A fitted model's guesses for possibly hypothetical materials

W(110)/1L-PdS2 junction by ML-r2SCAN+rVV10 with HSE06 band edges (remark: this method failed a lab check) → ΦBn 1.11 eV
Ag(111) on ThH2-type Pt2Si(101) by ML-r2SCAN+rVV10 (remark: this method failed a lab check) → separation work 2.27 J/m^2
In0.375Ga0.625As0.8125Sb0.1875/InxAl1−xAs (x = 0.8125) heterojunction on a (001) GaAs substrate by ML-HSE06 with spin–orbit coupling (remark: this method failed a lab check) → conduction band offset ΔEc (positive if lower in the first layer) -0.05 eV
CdxMg1−xS (x = 0.1875)/In0.5Al0.25Ga0.25P heterojunction on a (001) ZnSe substrate by ML-HSE06 with spin–orbit coupling (remark: this method failed a lab check) → conduction band offset ΔEc (positive if lower in the first layer) 0.04 eV
amorphous Si0.9Al0.1N1.3–SiGe3 interface by ML-r2SCAN with hybrid band edges (remark: a learned potential made the glass; this method failed a lab check) → ΔEc (insulator relative to the semiconductor) 2.14 eV
MoSi2(110)/1L-phosphorene junction by ML-r2SCAN+rVV10 → energy per unit area to separate the interface into unrelaxed slabs 1.70 J/m^2
tetragonal BaSrCaMg in P4mm, no. 99, neutral Ca vacancy (V_Ca), Ca-rich regime by ML-r²SCAN → defect formation enthalpy ΔHf 0.89 eV
Y5Rh4Al in P4/mmm by ML-r²SCAN → shear modulus 34.8 GPa